Provenance: each value below was estimated by a machine-learned model emulating the named method, and none was calculated or measured. Some random noise has been added.

Property: segregation energy (final minus initial energy as the dopant leaves the semiconductor interior for the best interface site); system: N on the Si sublattice placed at the Mo3Si-on-Si(111) interface (remark: an idealized interface); ML-r2SCAN value: -1.8 eV.
If you need the interfacial segregation energy for the Li/Ge(111) interface with the As_Ge substitutional defect (remark: an idealized interface), ML-r2SCAN gives -1.05 eV.
ML-r2SCAN puts the segregation energy (energy change on moving the dopant from inside the semiconductor to its most stable interface site) for the Na_i defect at the interface between GdSi2 and Si(110) (remark: an idealized interface) at -2.0 eV.
The ML-r2SCAN number for the dopant segregation energy (best interface site relative to the semiconductor interior, negative if the interface is preferred) of substitutional Be at the interface of Si(111) with an overlayer of Au3Zn (relaxed from COD 1510522) (remark: an idealized interface) is about -0.84 eV.
We consider an interstitial Ni atom in the interfacial region of Hf/Si(001) (remark: an idealized interface), for which the ML-r2SCAN dopant segregation energy (best interface site relative to the semiconductor interior, negative if the interface is preferred) is -1.9 eV.
Modelling B substituting for Si at the boundary between Si(111) and a film of MoNi4 (remark: an idealized interface) with ML-r2SCAN, one finds that the best-site segregation energy (interface minus semiconductor interior) is about -0.61 eV.
The value we adopt for the ML-r2SCAN dopant segregation energy of interstitial Pd where TaGe2 (CrSi2 type) meets Si(110) (remark: an idealized interface) is -1.72 eV.
For a system consisting of one O atom in an interstitial position at the interface of Ti on Si(001) (remark: an idealized interface), the ML-r2SCAN segregation energy is -0.09 eV.
What does ML-r2SCAN give for the segregation energy (negative when the best interface site is more stable than a site inside the semiconductor) of the Hf interstitial at the interface between amorphous Nb2O5 and Si(001) (remark: an idealized interface; a learned potential made the glass)? about -4.0 eV.
ML-r2SCAN puts the bulk-to-interface transfer energy (dopant energy at the best interface site minus that in the semiconductor) for the Zr_i defect at the plane of contact between Er and Si(001) (remark: an idealized interface) at -1.4 eV.
Density functional theory with ML-r2SCAN puts the segregation energy for P on a host lattice site sitting between the ZrGe (FeB type) film and the Ge(110) surface (remark: an idealized interface) at -1.59 eV.
ML-r2SCAN puts the interfacial dopant segregation energy for substitutional Bi at an interface site in the RhSi/Si(001) stack (remark: an idealized interface) at about -0.8 eV.
Using ML-r2SCAN, we find that the segregation energy for the Pt_i defect sitting between the PdCu3 film and the Si(111) surface (remark: an idealized interface) is -2.0 eV.
In the case of an interstitial Ti atom located at the SiGe3(001)/amorphous Ta0.8Zr0.2O2.4 boundary (remark: an idealized interface; a learned potential made the glass), the segregation energy (best interface site versus semiconductor bulk, negative values favour pile-up) from ML-r2SCAN is about -2.9 eV.
This section concerns Al on a host lattice site at the interface of IrGe (MnP type) on Si(111) (remark: an idealized interface), whose bulk-to-interface segregation energy in ML-r2SCAN is -0.7 eV.
If ML-r2SCAN is used for an extra Co atom between lattice sites at an interface site in the LaGa2/Si(110) stack (remark: an idealized interface), the resulting segregation energy (minimum dopant energy over interface sites minus its energy within the semiconductor) is about -1.8 eV.
With exchange and correlation described by ML-r2SCAN, the interface segregation energy for an interstitial Ni atom at the Si(111) face beneath a layer of ScNiSi (remark: an idealized interface) is -1.1 eV.
The ML-r2SCAN number for the interfacial dopant segregation energy of a substitutional P atom at the Si(001) face beneath a layer of Rh2Sb (remark: an idealized interface) is -0.5 eV.
